crystal  method  remark  ΦBn [eV]
1L-MoSi2N4 supported on As (01-12)  ML-r²SCAN+rVV10 with HSE06 band edges  this method failed a lab check  0.78
1L-TiS3 supported on IrO2 (110)  ML-r²SCAN+rVV10 with HSE06 band edges  this method failed a lab check  0.15
1L-GaTe supported on Y (10-10)  ML-r²SCAN+rVV10 with HSE06 band edges  this method failed a lab check  1.23
1L-ZrS2 supported on TiTe2  ML-r²SCAN+rVV10 with HSE06 band edges  this method failed a lab check  0.28
1L-MoTe2 supported on Au (100)  ML-r²SCAN+rVV10 with HSE06 band edges  this method failed a lab check  0.65
monolayer GaSe on V(110)  ML-r²SCAN+rVV10 with HSE06 band edges  this method failed a lab check  1.46
1L-Sb2Te3 supported on IrTe2  ML-r²SCAN+rVV10 with HSE06 band edges  this method failed a lab check  0.23
monolayer GaTe on Co(0001)  ML-r²SCAN+rVV10 with HSE06 band edges  this method failed a lab check  0.57
1L-InSe supported on Hf (0001)  ML-r²SCAN+rVV10 with HSE06 band edges  this method failed a lab check  0.98
1L-arsenene supported on Co (10-10)  ML-r²SCAN+rVV10 with HSE06 band edges  this method failed a lab check  0.82
1L-InSe supported on Ag (110)  ML-r²SCAN+rVV10 with HSE06 band edges  this method failed a lab check  0.10
monolayer phosphorene on Ir(110)  ML-r²SCAN+rVV10 with HSE06 band edges  this method failed a lab check  0.52
monolayer phosphorene on Pt(110)  ML-r²SCAN+rVV10 with HSE06 band edges  this method failed a lab check  0.42
1L-SnSe supported on Pt (110)  ML-r²SCAN+rVV10 with HSE06 band edges  this method failed a lab check  0.68
monolayer SnSe2 on Rh(111)  ML-r²SCAN+rVV10 with HSE06 band edges  this method failed a lab check  0.12
monolayer MoSSe (Se side down) on Cd(10-10)  ML-r²SCAN+rVV10 with HSE06 band edges  this method failed a lab check  0.68
1L-HfS2 supported on NbSe2  ML-r²SCAN+rVV10 with HSE06 band edges  this method failed a lab check  0.83
monolayer ZrS2 on TaS2  ML-r²SCAN+rVV10 with HSE06 band edges  this method failed a lab check  1.03
1L-BiOCl supported on Ti3C2Cl2  ML-r²SCAN+rVV10 with HSE06 band edges  this method failed a lab check  -0.02
monolayer SnO on NiAl(110)  ML-r²SCAN+rVV10 with HSE06 band edges  this method failed a lab check  1.41
1L-MoSSe (Se side down) supported on PtTe  ML-r²SCAN+rVV10 with HSE06 band edges  this method failed a lab check  1.17
1L-MoTe2 supported on ZrSiTe  ML-r²SCAN+rVV10 with HSE06 band edges  this method failed a lab check  1.17
1L-HfS2 supported on RuAl (110)  ML-r²SCAN+rVV10 with HSE06 band edges  this method failed a lab check  0.46
1L-HfS2 supported on Y (10-10)  ML-r²SCAN+rVV10 with HSE06 band edges  this method failed a lab check  0.38
1L-SnSe2 supported on Ti3C2Cl2  ML-r²SCAN+rVV10 with HSE06 band edges  this method failed a lab check  0.19
1L-ZrS2 supported on NbS2  ML-r²SCAN+rVV10 with HSE06 band edges  this method failed a lab check  1.13
1L-ZrSe2 supported on Pt3Sn (111)  ML-r²SCAN+rVV10 with HSE06 band edges  this method failed a lab check  0.33
1L-HfS2 supported on ZrSiSe  ML-r²SCAN+rVV10 with HSE06 band edges  this method failed a lab check  0.29
1L-phosphorene supported on NbSe2  ML-r²SCAN+rVV10 with HSE06 band edges  this method failed a lab check  1.33
1L-SnO supported on Mo (110)  ML-r²SCAN+rVV10 with HSE06 band edges  this method failed a lab check  1.77
1L-MoSe2 supported on TaC (100)  ML-r²SCAN+rVV10 with HSE06 band edges  this method failed a lab check  0.30
monolayer GaS on HfN(100)  ML-r²SCAN+rVV10 with HSE06 band edges  this method failed a lab check  0.57